| Compound | Functional | Remark | Work of separation [J m-2] |
|---|---|---|---|
| film of SrHg(100) on AlWO4(20-1) | ML-r2SCAN+rVV10 | this method failed a lab check | 1.70 |
| film of LaMg3(111) on TlBiS2(0001) | ML-r2SCAN+rVV10 | this method failed a lab check | 1.69 |